Calculated results with some random noise added

{"compound": "polar orthorhombic HfO2", "system": "Al on Hf's site next to Al on Hf's site", "method": "approximate HSE06", "remark": "the host may rearrange around Al_Hf–Al_Hf(0)", "neutral-state association energy [eV]": 1.58}
{"compound": "wurtzite GaN", "system": "nearest-neighbour configuration of one F atom in an interstitial position and the Sn-on-Ga substitution", "method": "approximate HSE06", "remark": "F_i can rearrange into a lower defect", "pair binding energy at total charge +1 [eV]": 0.25}
{"compound": "β-Ga2O3", "system": "Fe occupying one Ga site directly beside substitutional F on the O site", "method": "approximate HSE06", "pair binding energy at total charge +1 [eV]": -0.21}
{"compound": "4H-SiC", "system": "complex of substitutional Mg on the Si site and substitutional Si on the C site at nearest-neighbour separation", "method": "approximate HSE06", "neutral complex dissociation energy [eV]": 1.86}
{"compound": "monoclinic ZrO2", "space_group": "P21/c", "system": "Nb substituting for Zr beside Ge substituting for Zr", "method": "approximate HSE06", "binding energy with pair and constituents neutral [eV]": 0.36}
{"compound": "diamond cubic Si", "space_group": "Fd-3m", "system": "Te_Si-Te_Si pair", "method": "approximate HSE06", "binding energy for Te_Si(0) + Te_Si(0) → Te_Si–Te_Si(0) [eV]": 1.32}